ML-DFT-r2SCAN predicts that amorphous Si19.2La15.6Al1.4O63.8 (remark: a learned potential made the glass) has an estimated band gap (tail states included) of 4.55 eV.